formula; space group; theory; distance to the next valence band of its spin [eV]
B16GeNi8O48Sn7; R-3; ML-r²SCAN+U; 0.01
CeTe4Tl4; C2/m; ML-r²SCAN+rVV10; 0.12
Ca14CrMnO32Sr16; Cm; ML-DFT (r2SCAN); 0.17
Mg14H20CoN18S2; P-1; ML-r²SCAN+rVV10; 0.08